# Output of a DFT surrogate (not first-principles results)

orthorhombic Ge4La3Pd4 (space group Immm, No. 71) | ML-r2SCAN | imaginary permittivity ε″ at 633 nm: 10.0
Y2Ir2CP2 (space group C2/m) | ML-r2SCAN | imaginary permittivity ε″ at 633 nm: 14.1
monoclinic Cu6Mg3Sb8Sr3W8 (space group Cm, No. 8) | ML-r2SCAN | imaginary permittivity ε″ at 633 nm: 17.2
Hf2Y21B6 (space group Fm-3m) | ML-r2SCAN | imaginary permittivity ε″ at 633 nm: 15.9
tetragonal CuNb14Pd (space group P4/mbm, No. 127) | ML-r2SCAN | imaginary permittivity ε″ at 633 nm: 25.6
orthorhombic Au7Cs3 (space group Cmmm, No. 65) | ML-r2SCAN | imaginary permittivity ε″ at 633 nm: 8.3
rhombohedral Fe3Mg2Sn (space group R-3m, No. 166) | ML-r2SCAN | imaginary permittivity ε″ at 633 nm: 17.7
cubic NbTh (space group Pm-3m, No. 221) | ML-r2SCAN | imaginary permittivity ε″ at 633 nm: 24.8
tetragonal Ga2In5Y (space group I4/mmm, No. 139) | ML-r2SCAN | imaginary permittivity ε″ at 633 nm: 26.8
Sc4NiP (space group P4/mcc) | ML-r2SCAN | imaginary permittivity ε″ at 633 nm: 14.0
BaYZn2Ge2 (space group P-3m1) | ML-r2SCAN | imaginary permittivity ε″ at 633 nm: 19.1
WFe3P2 (space group P21/m) | ML-r2SCAN | imaginary permittivity ε″ at 633 nm: 24.4
tetragonal Ba2MgNi4P3 (space group P-4m2, No. 115) | ML-r2SCAN | imaginary permittivity ε″ at 633 nm: 11.9
monoclinic SbTaTe6V (space group P2, No. 3) | ML-r²SCAN+rVV10 | imaginary permittivity ε″ at 633 nm: 12.4
monoclinic C3Co2Fe2La2Si (space group C2/m, No. 12) | ML-r2SCAN | imaginary permittivity ε″ at 633 nm: 19.6
monoclinic Ru2Si4Zr3 (space group C2/m, No. 12) | ML-r2SCAN | imaginary permittivity ε″ at 633 nm: 20.6
orthorhombic Al2Ba2SrY2 (space group Immm, No. 71) | ML-r2SCAN | imaginary permittivity ε″ at 633 nm: 13.9
orthorhombic Al2FeGaHf3Rh2 (space group Imm2, No. 44) | ML-r2SCAN | imaginary permittivity ε″ at 633 nm: 20.9
Y3ThN3F2 (space group F-43m) | ML-r2SCAN | imaginary permittivity ε″ at 633 nm: 3.2
tetragonal Ca2SnV2 (space group P4/mbm, No. 127) | ML-r2SCAN | imaginary permittivity ε″ at 633 nm: 17.9
YZn4S (space group Pmma) | ML-r2SCAN | imaginary permittivity ε″ at 633 nm: 20.9
cubic AuNiSnZn (space group F-43m, No. 216) | ML-r2SCAN | imaginary permittivity ε″ at 633 nm: 27.9
orthorhombic As6BaLa7SSe (space group Pmmm, No. 47) | ML-r²SCAN+rVV10 | imaginary permittivity ε″ at 633 nm: 5.8
Pb2AgSeO6 (space group Fm-3m) | ML-r2SCAN | imaginary permittivity ε″ at 633 nm: 2.4
orthorhombic Ga3InSr (space group Cmcm, No. 63) | ML-r2SCAN | imaginary permittivity ε″ at 633 nm: 27.3
triclinic B10Nb3ScTa4 (space group P-1, No. 2) | ML-r2SCAN | imaginary permittivity ε″ at 633 nm: 19.7
NbVB4 (space group P6/mmm) | ML-r2SCAN | imaginary permittivity ε″ at 633 nm: 17.2
monoclinic AgSSc4Se2 (space group P2/m, No. 10) | ML-r2SCAN | imaginary permittivity ε″ at 633 nm: 10.3
cubic BiCu4Ga (space group F-43m, No. 216) | ML-r2SCAN | imaginary permittivity ε″ at 633 nm: 26.8
tetragonal Ag2Al2La (space group P4/nmm, No. 129) | ML-r2SCAN | imaginary permittivity ε″ at 633 nm: 14.1
PdHfSi3 (space group Cmcm) | ML-r2SCAN | imaginary permittivity ε″ at 633 nm: 27.2
hexagonal Al2CaZn3 (space group P6_3/mmc, No. 194) | ML-r2SCAN | imaginary permittivity ε″ at 633 nm: 31.7